Ta4C3S2 (R3m) by ML-r2SCAN → highest plasma frequency 4.33 eV
Ni14ZnGa (P4/mmm) by ML-r2SCAN → interband ε2 (3 eV) 10.3
AgAlZrSe4 (Fdd2) by ML-r2SCAN → electron density of states mass 1.31 m_e
ReAl5 (Cmmm) by ML-r2SCAN → reflectance (650 nm) 51.6 %